Surrogate-model predictions

Crystal, Theory, Remark, Work of separation [J/m²]
tetragonal CaHI(001)/cubic InP(100), ML-estimated r2SCAN+rVV10, -, 0.34
full-Heusler Co2FeAl(111)/α-W(110), ML-estimated r2SCAN+rVV10, -, 5.19
cubic V3Ge(100)/rhombohedral Ni3Se2(10-11), ML-estimated r2SCAN+rVV10, -, 2.66
orthorhombic V2MoO8(010)/rhombohedral Sr2NI(10-14), ML-estimated r2SCAN+rVV10, -, 1.96
Pnma NiSi(001) on P42/mnm MoO2(101), ML-estimated r2SCAN+rVV10, -, 2.36
monoclinic Sr2B2O5(100)/monoclinic NdPO4(010), ML-estimated r2SCAN+rVV10, -, 0.79
I4/mcm Fe2B(001) on R-3 MgPdF6(01-12), ML-estimated r2SCAN+rVV10, this method failed a lab check: work of separation, 3
Fm-3m MgO(100) on Pmmm KAuO2(011), ML-estimated r2SCAN+rVV10, -, 0.76
monoclinic Cu6Sn5(100)/tetragonal AlInP2(100) [zincblende (110)], ML-estimated r2SCAN+rVV10, this method failed a lab check: work of separation, 1.24
B2 TbZn(110)/rhombohedral Al2O3(01-12), ML-estimated r2SCAN+rVV10, this method failed a lab check: work of separation, 1.65
Ga(010) on YAlO3(001) (orthorhombic perovskite structure), ML-estimated r2SCAN+rVV10, this method failed a lab check: a work of adhesion's change between two substrates, 1.03
Pmmn TaNi3(010) on Fm-3m NbN(100), ML-estimated r2SCAN+rVV10, -, 4.32